Estimates, from a fitted model

# ML-estimated band-gap energy [eV]; ML-estimated highest zone-center phonon frequency [wavenumbers]; ML-estimated modulus of compression [GPa]
Fd-3m ZnSc2S2.2Se1.8: 1.69 350 77
C2/m K2SnS3: 2.84 370 18.7
Na2Ru15O32: 0.24 760 212
C2/c In8Se3.1Te11.9: 1.03 200 24.5
K2ErTiI9: 1.55 230 10.2
BaBiTe2.86Se0.14: 0.35 150 32.5
LiAuF3: 2.54 570 45.0
SnSe0.39S1.61: 1.92 330 31.8
Li2Sr2Zn2Si2N6: 3.47 890 117
Na3HoSe3: 2.68 210 33.0
KTi0.06W1.94Se6: 1.06 340 22.4
La2Zn2OCl8: 5.51 480 38.8
Na2Hg2S3: 2.44 350 25.1
Cs4CuBi2Cl12: 2.06 330 15.8
KCu0.7Tl0.3SnSe3: 1.32 260 23.0
Pa-3 PtAs1.8P0.2: 0.44 350 213
Zn0.2Mn0.8Te0.55Se0.35S0.1: 1.80 290 41.5
LiHoSe1.6S0.4: 2.75 300 47.9
SrAg2GeTe4: 0.83 220 32.1
K2Pr2Sn2P2O11: 3.78 1000 60
KTa1.14Nb0.001O2.859: 2.38 580 195
SnSe1.8Te0.2: 1.02 250 33.5
TiIn2Br6O20: 4.03 890 27.8
K0.3Na0.7TiSe4: 1.34 340 24.9